Ti3ZrPt2 in Pmc21 was studied in ML-r2SCAN, where its enthalpy of formation equals -0.84 eV atom⁻¹.
ZnCd7Ge8O24 in Im-3 was studied in ML-r2SCAN, where its enthalpy of formation equals -1.60 eV atom⁻¹.
Within ML-r2SCAN, CaNb2 in Fd-3m, #227 is found to have an enthalpy of formation of 0.26 eV atom⁻¹.
Zn4Se3Cl2 in P21 was studied in ML-r²SCAN+rVV10, where its enthalpy of formation equals -0.97 eV atom⁻¹.
K6(Te2)Br4 in R-3c was studied in ML-r²SCAN+rVV10, where its enthalpy of formation equals -1.60 eV atom⁻¹.
CuErS2 in R-3m, #166 was studied in ML-r2SCAN, where its enthalpy of formation equals -1.58 eV atom⁻¹.
Within ML-r2SCAN, BaAu4Hf6 in P-6m2 is found to have an enthalpy of formation of -0.39 eV atom⁻¹.
Within ML-HSE06, AgNa2SbS4 in I-4 is found to have an enthalpy of formation of -0.65 eV atom⁻¹.
Within ML-r2SCAN, LaCo2PTe in Cmcm, #63 is found to have an enthalpy of formation of -0.85 eV atom⁻¹.
Within ML-r2SCAN, Hf3NiSi2 in Pnma, #62 is found to have an enthalpy of formation of -0.80 eV atom⁻¹.
Ba4Sr4Sc3Ta4FeO24 in R3m, #160 was studied in ML-r2SCAN, where its enthalpy of formation equals -3.36 eV atom⁻¹.
La2Y5Zr3C2O8 in Cm, #8 was studied in ML-r2SCAN, where its enthalpy of formation equals -2.65 eV atom⁻¹.